PtPd$_3$Mn$_4$ (space group No. 139); ML-r²SCAN; interband ε2 (5 eV) 6.28